Calculated results with some random noise added

At the approximate HSE06 level, yttrium in place of one hafnium atom beside phosphorus substituting for silicon in HfSiO4 (I41/amd) shows a ε(+1/0) above the valence band maximum of 0.07 eV. At the approximate HSE06 level, Mg on Zn's site next to a vacancy of In in InGaZnO4 (P2/m) (an ordered alloy) (remark: Mg_Zn–v_In(-2) can rearrange into a lower defect; Mg_Zn–v_In(-3) can rearrange into a lower defect; Mg_Zn–v_In can rearrange into a lower defect) shows a E(-2/-3) − E_VBM of 1.7 eV. According to approximate HSE06, a nearest-neighbor pair of a N atom occupying an O site and Al at an In site in bixbyite In2O3 (Ia-3) (remark: the host may rearrange around Al_In–N_O(+4); the host may rearrange around Al_In–N_O(+3)) has a position of the +4/+3 level above the VBM of 0.76 eV. According to approximate HSE06, a single C atom replacing N next to a vacancy on the O sublattice in Si2N2O (Cmc21) (remark: at or just beyond a band edge in HSE06) has a ε(-2/-3) above the valence band maximum of 7.28 eV. According to approximate HSE06, a complex of aluminum in place of one zirconium atom and tantalum in place of one hafnium atom in Hf0.5Zr0.5O2 in hafnia's polar orthorhombic form, with Hf and Zr in alternate (001) planes has a thermodynamic charge transition level (-1/-2) from the valence band of 5.52 eV. According to approximate HSE06, Ta on the Hf sublattice paired with a single C atom replacing O at nearest-neighbour distance in polar orthorhombic HfO2 (remark: some electrons of C_O–Ta_Hf(-5) may be the host's own; C_O–Ta_Hf(-5) may not be converged) has a transition level above valence band (-3/-5) of 5.74 eV. At the approximate HSE06 level, the Si_Al-Ti_Al complex in α-Al2O3 shows a +1/0 level relative to the VBM of 5.68 eV. At the approximate HSE06 level, Ga on the As site paired with a Zn atom occupying a Ga site in zinc-blende GaAs shows a E(-1/-2) − E_VBM of 1.49 eV. At the approximate HSE06 level, the Be_B-V_N pair in h-BN shows a transition level above valence band (0/-1) of 4.07 eV. At the approximate HSE06 level, zinc substituting for silicon next to a vacancy on the silicon site in silicon shows a transition level above valence band (-1/-2) of 0.57 eV. According to approximate HSE06, Cl on O's site next to interstitial H in monoclinic ZrO2 has a transition level above valence band (+4/+2) of 0.37 eV. At the approximate HSE06 level, the first-neighbour pair formed by Cl occupying one C site and substitutional N on the C site in 4H-SiC shows a transition level above valence band (0/-1) of 3.17 eV. At the approximate HSE06 level, the F_O-Sr_La pair in hexagonal La2O3 shows a thermodynamic charge transition level (0/-2) from the valence band of 4.93 eV. According to approximate HSE06, the Mg_Ga-Mn_Ga complex in wurtzite GaN (P63mc) has a ε(-1/-2) above the valence band maximum of 2.28 eV. At the approximate HSE06 level, substitutional N on the O site as a nearest neighbour of the Zr_Si substitutional defect in alpha-quartz SiO2 shows a thermodynamic +2/+1 level above the valence band of 1.56 eV. At the approximate HSE06 level, a titanium atom occupying a magnesium site beside gallium substituting for magnesium in rock-salt MgO shows a ε(+3/+2) referenced to the valence band edge of 1.93 eV. At the approximate HSE06 level, a nearest-neighbor pair of Ge in place of one Al atom and Ca at an Al site in wurtzite AlN shows a location of ε(0/-2) above the valence band edge of 5.22 eV. At the approximate HSE06 level, the first-neighbour pair formed by Sr at a site normally held by La and Mg at a site normally held by Al in rhombohedral LaAlO3 shows a position of the 0/-2 level above the VBM of 0.09 eV. At the approximate HSE06 level, a Sc vacancy beside substitutional F on the O sublattice in bixbyite Sc2O3 (remark: the host may rearrange around F_O–v_Sc(+1)) shows a transition level above valence band (+1/-2) of 2.12 eV. At the approximate HSE06 level, a nearest-neighbor pair of an O_F substitution and sodium replacing a calcium atom in CaF2 (Fm-3m) shows a transition level for -1/-2 relative to the VBM of 5.6 eV. At the approximate HSE06 level, an extra H atom between lattice sites adjacent to an empty Si lattice site in zircon, ZrSiO4 (remark: the host may rearrange around v_Si–H_i(0)) shows a 0/-3 level relative to the VBM of 2.39 eV. At the approximate HSE06 level, a nearest-neighbor pair of Li in place of one Ga atom and Hf in place of one Ga atom in β-Ga2O3 shows a transition level above valence band (+1/0) of 0.85 eV. According to approximate HSE06, Mg substituting for C in the first coordination shell of Be substituting for C in cubic diamond (C) has a +1/0 level relative to the VBM of 0.3 eV. According to approximate HSE06, a hydrogen atom at an interstitial site beside silicon substituting for aluminum in zinc-blende AlAs (F-43m) has a transition level above valence band (+2/0) of 0.94 eV.